Machine-learning estimates, not calculations

hexagonal BN, Cu on B's site next to interstitial C | ML-estimated HSE06 | neutral binding energy 3.84 eV
diamond-cubic Ge, S on Ge's site next to interstitial Li | ML-predicted HSE06 | fixed-charge binding energy (q = -1) 0.65 eV
bixbyite In2O3, Ca replacing an In atom paired with Sc in place of one In atom | ML-predicted HSE06 | binding energy for E_F pinned at the conduction band's bottom 0.06 eV
monoclinic HfO2, single Ba atom replacing Hf with Sr occupying one Hf site as its nearest neighbour | estimated HSE06 | binding energy with the Fermi level at the host's own trapped hole's level 0.34 eV
monoclinic ZrO2 (space group P21/c), B replacing a Zr atom next to C substituting for O | ML-estimated HSE06 | fixed-charge binding energy (q = +1) 3.54 eV
2H-WSe2, Cu at a W site next to Nb at a W site | ML-predicted HSE06 | binding energy associated with Cu_W(-2) + Nb_W(-1) → Cu_W–Nb_W(-3) -0.71 eV
β-Ga2O3, N_O substitutional defect and a single K atom replacing Ga on neighbouring sites | ML-HSE06 | defect-pair binding energy for K_Ga(-2) + N_O(+1) → K_Ga–N_O(-1) 1.09 eV
silicon, Sc at a Si site paired with an extra, interstitial Mn atom | ML-HSE06 | binding energy (positive if they attract) (Sc_Si(-1) + Mn_i(+2) → Sc_Si–Mn_i(+1)) 1.44 eV
wurtzite AlN, V_N-V_N complex | estimated HSE06 | binding energy of the complex formed via v_N(+1) + v_N(+1) → v_N–v_N(+2) -0.35 eV
wurtzite ZnO (space group P63mc), single Cu interstitial as a nearest neighbour of the B-on-Zn substitution | surrogate HSE06 | neutral-state association energy 0 eV
zinc-blende InP, Zn at a site normally held by In in the first coordination shell of Y on the In sublattice | ML-HSE06 | complex binding energy with E_F at mid-gap 0.02 eV
Hf0.5Zr0.5O2 in hafnia's polar orthorhombic form, with Hf and Zr in alternate (001) planes, complex of a vacant Zr site and an extra, interstitial O atom | surrogate HSE06 | pair binding energy (v_Zr(0) + O_i(0) → v_Zr–O_i(0)) 2.2 eV